Machine-learning estimates, not calculations

orthorhombic Cu$_{3}$Sn (100) grown on CaCu5-type ThIr$_{5}$ (0001)
functional: ML-estimated r2SCAN+rVV10
work of separation: 3.89 J/m²

Zn (0001) bonded to Al-terminated V$_{2}$AlC (0001)
functional: ML-estimated r2SCAN+rVV10
remark: this method has passed no lab check, and failed one on pairs that react
work of separation: 1.7 J/m²

Pm-3m ScF3(110) on P21/m Bi2In4S9(001)
functional: ML-estimated r2SCAN+rVV10
work of separation: 0.9 J/m²

P63/mmc PtSb(10-10) on R-3m Sb2Te3(0001)
functional: ML-estimated r2SCAN+rVV10
remark: this method failed a lab check: work of separation
work of separation: 0.32 J/m²

γ′-Cu$_{3}$Al (100) grown on hexagonal K$_{3}$Sb (0001)
functional: ML-estimated r2SCAN+rVV10
remark: this method failed a lab check: work of separation
work of separation: 0.68 J/m²

bcc Ta (110) grown on tetragonal HfO$_{2}$ (100)
functional: ML-estimated r2SCAN+rVV10
remark: this method failed a lab check: work of separation
work of separation: 2.1 J/m²

CrB-type TaB (010) grown on cubic SrCl$_{2}$ (110)
functional: ML-estimated r2SCAN+rVV10
remark: this method failed a lab check: work of separation
work of separation: 0.94 J/m²

cubic ScS (100) grown on hexagonal YCu$_{5}$ (0001)
functional: ML-estimated r2SCAN+rVV10
work of separation: 1.45 J/m²